To the reader: each result here is what a machine-learned model estimates the named functional would give, not a calculation or measurement. Some random noise has been added.

Question: For substitutional Te on the Si site in the interfacial region of YGe/Si(111) (remark: an idealized interface), what is the best-site segregation energy (interface minus semiconductor interior) in ML-estimated r²SCAN? Answer: -1.3 eV.
Modelling a single Mg atom replacing Si at the interface of Si(001) with an overlayer of Ca (remark: an idealized interface) with ML-estimated r²SCAN, one finds that the segregation energy (dopant energy at the best interface site minus that inside the semiconductor) is -2.8 eV.
Question: For Sb occupying one Ge site at the interface that Ge(111) forms with PtGa2 (remark: an idealized interface), what is the interface segregation energy in ML-estimated r²SCAN? Answer: -1.39 eV.
We report the ML-estimated r²SCAN interfacial segregation energy for vanadium at an interstitial site in the interfacial region of TaC/Si(001) (remark: an idealized interface) as -2.7 eV.
ML-estimated r²SCAN | P on a host lattice site at the TaSi2/Ge(110) interface (remark: an idealized interface) | solute segregation energy (energy with the dopant at its preferred interface site less that with it in the semiconductor) | -1.78 eV
Note on a single Te atom replacing Si located at the SiGe(001)/Sr boundary (remark: an idealized interface): minimum segregation energy (interface minus semiconductor interior, at the most favourable site) with ML-estimated r²SCAN is -5.6 eV.
Going by ML-estimated r²SCAN, the segregation energy per atom (most stable interface position minus a position inside the semiconductor) for a single In atom replacing Si placed at the Gd3Si5-on-SiGe(001) interface (remark: an idealized interface) should be -0.8 eV.
The interface segregation energy (referenced to the dopant inside the semiconductor, negative if the best interface site attracts it) for the PdGe/Ge(111) interface with a substitutional Al atom (remark: an idealized interface), according to ML-estimated r²SCAN, is -1.3 eV.
The bulk-to-interface transfer energy (dopant energy at the best interface site minus that in the semiconductor) for Ga at a site normally held by Si at the junction of WP2 (relaxed from COD 1537273) and Si(111) (remark: an idealized interface), according to ML-estimated r²SCAN, is -1.1 eV.
For the segregation energy (negative when the best interface site is more stable than a site inside the semiconductor) of the Bi-on-Ge substitution at the boundary between Ge(001) and a film of Pt3Sn (relaxed from COD 1523555) (remark: an idealized interface), ML-estimated r²SCAN yields -1.55 eV.
For reference, the ML-estimated r²SCAN dopant segregation energy (best interface site relative to the semiconductor interior, negative if the interface is preferred) for substitutional Te on the Si site sitting between the Hf2Pd film and the Si(001) surface (remark: an idealized interface) is about -2.27 eV.
With the ML-estimated r²SCAN functional, the segregation energy (best interface site versus semiconductor bulk, negative values favour pile-up) for one Au atom in an interstitial position located at the Ge(001)/SiO2 boundary (remark: an idealized interface; a learned potential made the glass) works out to about -1.9 eV.
ML-estimated r²SCAN puts the interfacial segregation energy (energy at the preferred interface site, taking the semiconductor interior as zero) for a single Sc interstitial at the interface between Rh and Si(111) (remark: an idealized interface) at about -3.4 eV.
